Estimates from a network trained on simulations for possibly hypothetical materials (not simulated directly)

When MnTaRh2 [P4/mmm, no. 123] is calculated with ML-DFT (r2SCAN), the incompressibility is 209 GPa. When the neutral V_Zn defect in ZnLa4N3 [P6_3/mmc, no. 194] (Zn-rich limit) is calculated with ML-DFT (r2SCAN), the E_form is 0.7 eV. When Si0.6875Ge0.3125/Si0.90625Sn0.09375 on Si0.71875Ge0.28125(001) is calculated with ML-HSE06 + spin-orbit coupling (remark: this method failed a lab check), the band offset VBM(Si0.6875Ge0.3125) − VBM(Si0.90625Sn0.09375) is -0.1 eV. When the La6NiAg5 (010) surface [Cmmm, no. 65] is calculated with ML-RPBE, the adsorption energy of atomic hydrogen at the GGA-RPBE level is -0.5 eV. When SnSe2 monolayer/Mo (100) is calculated with ML-r2SCAN+rVV10 with HSE06 band edges (remark: this method failed a lab check), the ΦBn is 0.3 eV. We ran ML-r2SCAN with HSE06 band edges on the As_Ge defect in Hf3GeO8 [P-43m, no. 215] (optimal growth conditions for forming the defect) (remark: further charges may be stable) and found that its formation energy with the Fermi level at midgap is 0.5 eV. We ran ML-HSE06 with spin-orbit coupling where it matters, averaged at 300 K, over all directions on Cs2Hg3S4 [Ibam, no. 72] and found that its average effective mass of holes with the HSE06 hybrid functional is 2.4 m_e. When Ta9Nb3Co2Rh10 [C2/m] is calculated with ML-DFT (r2SCAN), the E_form is -0.4 eV/atom. We ran ML-GW (G0W0@r2SCAN) on K3Dy2YTe6 [C2/m] (remark: 4f levels left out) and found that its predicted energy gap is 2.7 eV. We ran ML-DFT (r2SCAN) on Rb6Bi4O9 [P-1, no. 2] and found that its incompressibility is 23 GPa. We ran ML-hybrid DFT (HSE06) on AgSnMn2Cl8 [P-1] and found that its predicted energy gap is 0.5 eV. When the ZrTi4N6 (081) surface [Cmcm, no. 63] is calculated with ML-DFT (r2SCAN), the workfunction is 3.6 eV. When rock-salt NdS (100)/cubic ZnS (110) is calculated with ML-r2SCAN+rVV10 with HSE06 band edges (remark: this method failed a lab check; 4f levels left out), the ΦBn is 0.9 eV. We ran ML-DFT (r2SCAN) on Co2RuAl [Fm-3m, no. 225] and found that its room-temperature resistivity is 12 μΩ cm. When melt-quenched amorphous Sb-Se-Y (14 at.% Se and 13 at.% Y, balance Sb) is calculated with ML-r2SCAN+rVV10 (remark: a learned potential made the glass), the ρ is 5.9 g/cm³. We ran ML-DFT (r2SCAN) on melt-quenched amorphous aluminum germanium barium oxide (Al0.78Ge0.17Ba0.05O1.56) (remark: a learned potential made the glass) and found that its zero-frequency dielectric constant is 9. We ran an ML model of a learned potential on melt-quenched amorphous S-Ge-Se (27 at.% Ge and 16 at.% Se, balance S) and found that its ρ is 2.7 g/cm³. We ran ML-r2SCAN+rVV10 on the Np4U2Te9 (30-1) surface [C2, no. 5] and found that its surface energy σ is 0.7 J/m2. We ran ML-r2SCAN+rVV10 on a learned potential's paths on interstitial Ba (Ba_i) diffusion in BaCuSi2P3 [P2_1/m, no. 11] (ion charge: 1, path: the easiest) and found that its migration barrier is 1.0 eV. When TiTl4SiCO8 [Cc, no. 9] is calculated with ML-r2SCAN, quasi-harmonic to first order, the average linear CTE at room temperature (r2SCAN) is 15 ×10⁻⁶ K⁻¹. When K2InCuSn4 [C2, no. 5] (temperature: 300) is calculated with ML-r2SCAN+rVV10, the average LTC at room temperature excluding isotope scattering, from r2SCAN Boltzmann transport calculations is 0.8 W/(m·K). When Sc4Pd5Zn [P4/mmm, no. 123] is calculated with ML-DFT (r2SCAN), the incompressibility is 125 GPa. We ran ML-hybrid DFT (HSE06) on NaTiF4 [Pbcn, no. 60] and found that its predicted energy gap is 3.4 eV. When the (10-11) face of lithium nitrate (LiNO3) [R-3c, no. 167] (from the bulk band edges) is calculated with ML-hybrid DFT (HSE06), the ionization potential (IP) is 8.4 eV.